About these data: all values are estimated by a machine-learned model of the named method and are neither calculated nor measured. Some random noise has been added.

Result for a Ta–Au defect pair (Ta_Si–Au_Si) in silicon-I, ML-estimated hybrid DFT (HSE06) level, binding energy (positive if they attract) (between neutral defects): 1.33 eV.
We report the ML-estimated r2SCAN+rVV10 relaxed work of separation (cost per unit area of detaching the film, with the impurity on the more favourable face) for an overlayer of Nb(110) on orthorhombic perovskite-structured LaScO3(010) with 4.6e14 F atoms per square centimetre at the buried interface (remark: this method failed a lab check: a work of adhesion's change between two substrates) as 2.2 J/m2.
The predicted binding energy of the complex (neutral pair from neutral constituents, isolated defects minus complex) for the boron-cobalt pair (B_{i}–Co_{i}) in cubic zinc telluride, using ML-estimated hybrid DFT (HSE06), is 2.8 eV.
The binding energy Eb (neutral pair from neutral constituents, positive = bound) obtained with ML-estimated hybrid DFT (HSE06) for the W-Au pair (WGe–AuGe) in zinc-blende SiGe (F4̄3m, No. 216, alloy in an ordered configuration) is about 0.5 eV.
For the segregation energy per atom (most stable interface position minus a position inside the semiconductor) of substitutional Bi on the Ge site at the junction of Lu3Si5 (AlB2 type with ordered vacancies) and Ge(110) (remark: an idealized interface), ML-estimated DFT (r2SCAN) yields -1.1 eV.
System: a nearest-neighbor Be_Si–Ta_Si pair in zinc-blende Si0.5Ge0.5 (F-43m, cubic, alloy with ordered site occupancy); functional: ML-estimated hybrid DFT (HSE06); binding energy (positive if they attract) (between neutral defects): 1.2 eV.
We report the ML-estimated hybrid DFT (HSE06) interstitial trapping energy for an interstitial Pd atom held at the vacancy-centred SnV cluster in Si (remark: all defects neutral) as about 2.94 eV.
Estimated overall cluster binding energy (all species neutral, positive when more stable than the fully separated parts) for a complex of one vacancy and three Be and one C on adjoining lattice sites in diamond cubic silicon (Fd-3m, #227) (ML-estimated hybrid DFT (HSE06)): 4.83 eV.
For H on O's site next to Mn on Ge's site in rutile GeO2 (P42/mnm), the ML-estimated hybrid DFT (HSE06) E_bind for neutral pair from neutral constituents (positive means attraction) is 0.2 eV.
Within the ML-estimated DFT (r2SCAN) approximation, the work of separation (relaxed separated slabs minus the joined interface, per unit area, with the impurity on its preferred side) for the Bi(0001)/Ti-terminated aluminium diboride-structured TiB2(0001) interface after the addition of Si impurities at 1.3e15 cm⁻² (remark: not checked against measurements) takes the value 0.3 J/m2.
ML-estimated hybrid DFT (HSE06) association energy (neutral defects, isolated defects minus complex) for P on Te's site next to vanadium on Cd's site in zinc-blende CdTe (F-43m): 2.17 eV.
Within the ML-estimated DFT (r2SCAN) approximation, the interfacial dopant segregation energy for an extra N atom between lattice sites at the interface of Mo3Si (A15) on Si(111) (remark: an idealized interface) takes the value -0.2 eV.
ML-estimated DFT (r2SCAN) puts the relaxed film-substrate work of separation for Bi(0001) deposited over 12.8 atoms of Cl per square nanometre on Al-terminated 211 MAX-structured Nb2AlC(0001) (remark: not checked against measurements) at 0.2 J/m2.
